Machine-learning estimates, not calculations

Within ML-estimated r²SCAN+rVV10, the ZnAl₂O₄(100) (Fd3̄m)/LiBr(100) (Fm3̄m) interface is found to have a W_sep of 1.1 J/m².
Within ML-estimated r²SCAN+rVV10, the InAs(100) (F4̄3m)/Ba₂CaWO₆(110) (I4/m) interface is found to have a W_sep of 1.3 J/m².
Pt₃Sn(111) on B-ended VB₂(0001) was studied in ML-estimated r²SCAN+rVV10 (remark: this method has passed no lab check, and failed one on pairs that react), where its W_sep equals 2.9 J/m².
the NbPd₃(001) (I4/mmm)/Ni₂Ge(001) (Pnma) interface was studied in ML-estimated r²SCAN+rVV10, where its W_sep equals 4.2 J/m².
Within ML-estimated r²SCAN+rVV10, P6/mmm YGa2(10-11) on P63/mmc V2GaC(0001) is found to have a W_sep of 3.5 J/m².
Within ML-estimated r²SCAN+rVV10, the TaAs(101) (I4₁md)/Ti(101̄1) (P6₃/mmc) interface is found to have a W_sep of 4.3 J/m².
P63/mmc Be(10-10) on Fm-3m Cu(111) was studied in ML-estimated r²SCAN+rVV10, where its W_sep equals 3.5 J/m².
Within ML-estimated r²SCAN+rVV10, the Nb(111) (Im3̄m)/CdS(110) (F4̄3m) interface (remark: this method failed a lab check: work of separation) is found to have a W_sep of 2.3 J/m².
the FePt(101) (P4/mmm)/ZnAs(010) (Pbca) interface was studied in ML-estimated r²SCAN+rVV10 (remark: this method failed a lab check: work of separation), where its W_sep equals 1.9 J/m².
Within ML-estimated r²SCAN+rVV10, the WP₂(021) (Cmc2₁)/BaSi₂O₅(100) (Pnma) interface (remark: this method failed a lab check: work of separation) is found to have a W_sep of 0.5 J/m².
the NbAs(001) (I4₁md)/TlInTe₂(110) (I4/mcm) interface was studied in ML-estimated r²SCAN+rVV10 (remark: this method failed a lab check: work of separation), where its W_sep equals 2.4 J/m².
Within ML-estimated r²SCAN+rVV10, Fm-3m Co2MnGa(110) on P63/mmc Ta4AlC3(0001) is found to have a W_sep of 4.8 J/m².